Surrogate-model predictions for possibly hypothetical materials:

ZnF2(100) covered by W(110) by ML-r2SCAN+rVV10 with HSE06 band edges -> electron barrier 1.6 eV